At the ML-r2SCAN+rVV10 with HSE06 band edges level, the hexagonal Pd₂Si(10-10)/fluorite CaF₂(111) contact (remark: this method failed a lab check) shows a Schottky barrier Φn of 3.61 eV.